crystal, space group, case, method, remark, result
Mo (110)/LaP (100), -, -, ML-r2SCAN+rVV10 with HSE06 band edges, this method failed a lab check, barrier height ΦBn -0.50 eV
SrCa2P2, P-3m1, N on P's site, ML-r2SCAN+rVV10 with HSE06 band edges, further charges may be stable, ε(+1/0) − Ev 0.23 eV